Estimated by a model fitted to DFT

Task: estimate the ML-estimated DFT-HSE06 result for a H interstitial defect paired with a Cu interstitial defect in monoclinic hafnia (P2₁/c).
Answer: binding energy of the complex for Cuᵢ′ + Hᵢ′ ⇌ (Cuᵢ-Hᵢ)′′ (positive means attraction) 0.15 eV